* PtScVO6 (P-3): ML-r²SCAN + SOC conduction spin splitting coefficient α 0.000 eV Å